Approximate values: calculated results with some random noise added.

Approximate r2SCAN meta-GGA | vacancy-assisted diffusion of substitutional manganese on tantalum sites in WC-type TaN | activation barrier for 3D migration (upper bound) | about 4.22 eV
We consider the oxygen–sulfur complex (O<sub>i</sub>–S<sub>Ge</sub>) in diamond-cubic Ge, for which the approximate r2SCAN meta-GGA association energy for (S<sub>Ge</sub>–O<sub>i</sub>) (q = +2) from S<sub>Ge</sub> (q = +2) + O<sub>i</sub> (q = 0) (> 0 is attractive) is 0.67 eV.
Entry for Ti migration by the vacancy mechanism in NiSi (Pnma, orthorhombic, on Ni's site, paired with a vacancy of Ni) (remark: The lowest form has the vacancy as far from the guest as the definition allows, so they may repel, and be kept together only by the definition): approximate r2SCAN meta-GGA ΔE<sub>m</sub> ([0 1 0] direction) = 1.90 eV.
For the association energy for (Al<sub>Zr</sub>–W<sub>Hf</sub>) (q = 0) from Al<sub>Zr</sub> (q = -1) + W<sub>Hf</sub> (q = +1) (> 0 is attractive) for the tungsten–aluminum complex (WHf–AlZr) in Hf1 O4 Zr1 (Pc, an ordered alloy), the approximate HSE06 hybrid DFT value is -0.14 eV.
Question: For carbon substituted for germanium or silicon at the interface of Ge grown on Si(001) (1.69×10¹⁴ per cm²), what is the energy of the substitutional solute deep inside the Si region, relative to the primary interface site in approximate HSE06 hybrid DFT? Answer: 0.1 eV.
For R-3 NiTiO3(0001) on F-43m ZnTe(111)B, approximate r²SCAN+rVV10 gives the work of separation as 1.19 J m-2.
Entry for copper hopping between interstitial positions in zinc-blende ZnSe (+1 charge state): approximate HSE06 hybrid DFT ΔE<sub>m</sub> for 3D migration = about 0.3 eV.
When C in Al at 850 K is treated with approximate r2SCAN meta-GGA, the segregation free energy at grain boundaries (ΔF<sub>seg</sub>) is -0.43 eV.
For reference, the approximate r²SCAN+rVV10 work of separation for wolframite-type MgWO<sub>4</sub>(−111) with an Ag(001) overlayer (remark: this method failed a lab check: a work of adhesion's change between two substrates) is about 0.60 J m-2.
Note that the approximate r2SCAN meta-GGA monovacancy formation energy for vacancy-assisted diffusion of substitutional platinum on gold sites in fcc Au is 0.5 eV.
Method: approximate r²SCAN+rVV10 with HSE06 band edges; property: Schottky barrier to the conduction band; structure: NiSi<sub>2</sub>(111) on MgV<sub>2</sub>O<sub>6</sub>(001) (remark: this method failed a lab check: a barrier's change between two metals on one substrate); value: about 0.8 eV.
Approximate r2SCAN meta-GGA puts the energy of an interstitial in bulk In<sub>0.5</sub>Ga<sub>0.5</sub>P relative to the main interface site for the copper interstitial at the interface between In<sub>0.5</sub>Al<sub>0.5</sub>P and the In<sub>0.5</sub>Ga<sub>0.5</sub>P(001) substrate (1.55×10¹⁴ per cm²) at 0.09 eV.
Checked the approximate r²SCAN (Ansatz, on a learned potential's structure, mesh ang: 32) E<sub>seg</sub> per defect for the C-decorated Σ9(221) GB of Rh (interstitial position 1) and got about -0.05 eV.
With approximate r2SCAN meta-GGA, the highest transition-state energy among solute hops for vacancy-assisted diffusion of substitutional boron on silicon sites in orthorhombic NiSi is about 0.82 eV.
